At the ML-r2SCAN+rVV10 level, hexagonal Mo₇As₃ [P6₃mc] shows an estimated energy gap of 0.00 eV.